Within ML-r2SCAN meta-GGA, rhombohedral Ag₂ThCrO₆ (R3, rhombohedral) is found to have a mean electron effective mass of 3.7 m_e. Within ML-r2SCAN+U+rVV10, Cs2KMnCl6 (I4/mmm) is found to have a mean electron effective mass of 2.31 m_e. Within ML-r2SCAN, without spin-orbit coupling, over all directions, Sr5Zn2Mo2O12 (Cmc21) is found to have a mean electron effective mass of 3.3 m_e. Within ML-r2SCAN+U, Sr10Pa3Fe2O20 (C2) is found to have a mean electron effective mass of 22.1 m_e. Within ML-r2SCAN meta-GGA, triclinic Ca₅Ge₃O₁₁ (P1̄, triclinic) is found to have a mean electron effective mass of 0.49 m_e. monoclinic Na₃LiZr₂Se₆ (C2/m, monoclinic) was studied in ML-r2SCAN meta-GGA, where its mean electron effective mass equals 0.86 m_e. Within ML-r2SCAN+rVV10, monoclinic GeAs₂O₇ (C2, monoclinic) is found to have a mean electron effective mass of 0.39 m_e. Within ML-r2SCAN meta-GGA, tetragonal Ni₃Sc₂H₂O₅ (I4/mmm, tetragonal) is found to have a mean electron effective mass of 2.12 m_e. triclinic C₁₆H₂₀AuN₄CuO₄S₆ (P1̄, triclinic) was studied in ML-r2SCAN+rVV10, where its mean electron effective mass equals 8.8 m_e. K3InSb2 (Ibam) was studied in ML-r2SCAN+rVV10, where its mean electron effective mass equals 0.41 m_e. Within ML-r2SCAN meta-GGA, tetragonal CaMg₁₄ZnO₁₆ (P4/mmm, tetragonal) is found to have a mean electron effective mass of 0.37 m_e. monoclinic Te₅H₁₂MgN₂O₉ (P2₁, monoclinic) was studied in ML-r2SCAN+U+rVV10, where its mean electron effective mass equals 1.73 m_e. Within ML-r2SCAN+rVV10, orthorhombic YTeBr (Pmmn, orthorhombic) is found to have a mean electron effective mass of 0.83 m_e. Within ML-r2SCAN+rVV10, trigonal Cs₈Li₃Tl₄AgCl₂₄ (P3̄, trigonal) is found to have a mean electron effective mass of 0.65 m_e. Within ML-r2SCAN meta-GGA, monoclinic K₂ErCoP₈O₂₄ (P2₁, monoclinic) is found to have a mean electron effective mass of 39 m_e. Within ML-r2SCAN meta-GGA, CsSc(NH2)4 (C2/c) is found to have a mean electron effective mass of 0.53 m_e.